Surrogate-model predictions

When cubic Mo3Ge(100) on a tetragonal NbP(001) substrate is calculated with ML-estimated r2SCAN+rVV10, the work of separation is 5.1 J/m².
We ran ML-estimated r2SCAN+rVV10 on F-43m InSb(100) on Fd-3m Ge(100) and found that its work of separation is 1.3 J/m².
We ran ML-estimated r2SCAN+rVV10 on L12 NbRh3(100) on a monoclinic NbAs2(20-1) substrate and found that its work of separation is 3.5 J/m².
When α-Pt2Si(112) on a cubic CoAl2O4(110) substrate is calculated with ML-estimated r2SCAN+rVV10 (remark: this method failed a lab check: work of separation), the work of separation is 1.5 J/m².
When monoclinic MoO2(10-1) on an orthorhombic RuAs2(010) substrate is calculated with ML-estimated r2SCAN+rVV10 (remark: this method failed a lab check: work of separation), the work of separation is 0.9 J/m².
When B20 PdGa(110) on a CsCl-type YbPd(110) substrate is calculated with ML-estimated r2SCAN+rVV10, the work of separation is 2.9 J/m².
When Pm-3m LuMg(110) on Cmmm BiTi8O7(010) is calculated with ML-estimated r2SCAN+rVV10, the work of separation is 2.2 J/m².
We ran ML-estimated r2SCAN+rVV10 on Ir(001) on Si3N4(0001) (α-silicon nitride structure) (remark: this method failed its lab check) and found that its work of separation is 2.3 J/m².
We ran ML-estimated r2SCAN+rVV10 on α-Al(110) on a hexagonal Nb2AlC(0001) substrate and found that its work of separation is 3.8 J/m².
When fcc Pt(100) on a layered LiNbO2(0001) substrate is calculated with ML-estimated r2SCAN+rVV10 (remark: this method failed a lab check: work of separation), the work of separation is 1.5 J/m².
We ran ML-estimated r2SCAN+rVV10 on cubic ScB12(110) on an antiperovskite K3OI(110) substrate (remark: this method failed a lab check: work of separation) and found that its work of separation is 1.6 J/m².
We ran ML-estimated r2SCAN+rVV10 on hexagonal Pd2Si(10-10) on a tetragonal RbAlF4(100) substrate (remark: this method failed a lab check: work of separation) and found that its work of separation is 0.4 J/m².
We ran ML-estimated r2SCAN+rVV10 on Pm-3m CoGa(110) on Fm-3m Pt(111) and found that its work of separation is 3.9 J/m².
We ran ML-estimated r2SCAN+rVV10 on L12 VRh3(110) on an α-Al(110) substrate and found that its work of separation is 5.5 J/m².
When C2/m Sr2Ru3O10(100) on Im-3m V(110) is calculated with ML-estimated r2SCAN+rVV10, the work of separation is 4.3 J/m².
When tetragonal LaOF(100) on a tetragonal Ba2SnO4(001) substrate is calculated with ML-estimated r2SCAN+rVV10, the work of separation is 0.6 J/m².
We ran ML-estimated r2SCAN+rVV10 on Pm-3m CsAu(110) on P63/mmc InGaO3(0001) and found that its work of separation is 0.7 J/m².
We ran ML-estimated r2SCAN+rVV10 on spinel ZnRh2O4(100) on a cubic SrSe(100) substrate and found that its work of separation is 1.6 J/m².
When delafossite PtCoO2(0001) on a cubic SrTe(100) substrate is calculated with ML-estimated r2SCAN+rVV10 (remark: this method failed a lab check: work of separation), the work of separation is 2.3 J/m².
We ran ML-estimated r2SCAN+rVV10 on Co(0001)/NaTaO3(010) (remark: this method failed a lab check: a work of adhesion's change between two substrates) and found that its work of separation is 0.6 J/m².
We ran ML-estimated r2SCAN+rVV10 on hexagonal LaGa2(0001) on a tetragonal Ba2OTe(001) substrate (remark: this method failed a lab check: work of separation) and found that its work of separation is 0.6 J/m².
We ran ML-estimated r2SCAN+rVV10 on TaN(10-10) (P-6m2) on a cubic NdSe(100) substrate and found that its work of separation is 2 J/m².
When cubic LaPb3(110) on an orthorhombic Si2CN4(100) substrate is calculated with ML-estimated r2SCAN+rVV10 (remark: this method failed a lab check: work of separation), the work of separation is 1.4 J/m².
When hexagonal TaSi2(10-10) on a zircon-type TbAsO4(100) substrate is calculated with ML-estimated r2SCAN+rVV10 (remark: this method failed a lab check: work of separation), the work of separation is 1.5 J/m².
We ran ML-estimated r2SCAN+rVV10 on Fm-3m Rb2O(110) on Fm-3m HgF2(110) and found that its work of separation is 1.9 J/m².
We ran ML-estimated r2SCAN+rVV10 on L10 MnPt(001) on a TaN(10-10) (P-6m2) substrate and found that its work of separation is 3.5 J/m².
We ran ML-estimated r2SCAN+rVV10 on rhombohedral B13C2(0001) on a P-AuBr(001) substrate (remark: this method failed a lab check: work of separation) and found that its work of separation is 0.5 J/m².
We ran ML-estimated r2SCAN+rVV10 on L21 Co2MnAl(100) on a cubic HoTl(100) substrate and found that its work of separation is 3.5 J/m².
When cubic YB6(110) on a tetragonal Ba2ZrO4(001) substrate is calculated with ML-estimated r2SCAN+rVV10 (remark: this method failed a lab check: work of separation), the work of separation is 1.3 J/m².
When orthorhombic AgCu2PS4(010) on a rock-salt KF(100) substrate is calculated with ML-estimated r2SCAN+rVV10, the work of separation is 0.3 J/m².
When body-centered tetragonal In(101) on a bcc Cr(111) substrate is calculated with ML-estimated r2SCAN+rVV10, the work of separation is 2.6 J/m².
We ran ML-estimated r2SCAN+rVV10 on cubic CoAl(110) on a sillenite Bi12GeO20(110) substrate (remark: this method failed a lab check: work of separation) and found that its work of separation is 1.8 J/m².